Approximate values from a learned model for possibly hypothetical materials:

Compound & Symmetry & System & Theory & Result \\
\hline
O1 Sb3 Sc5 & P6$_{3}$/mcm, hexagonal & (10-10) slab & ML-RPBE & H adsorption energy (RPBE) -0.88 eV \\
Ni3 O24 W7 & P2$_{1}$, monoclinic & (001) slab & ML-r²SCAN & r²SCAN adsorption energy of H -0.83 eV \\
Au6 In1 Li3 Rh3 Sn3 & Pmma, orthorhombic & (101) slab & ML-RPBE & H adsorption energy (RPBE) -0.30 eV \\
Au1 Cu5 Pd6 & Cmmm, orthorhombic & (010) slab & ML-r²SCAN & r²SCAN adsorption energy of H$_{2}$O -0.37 eV \\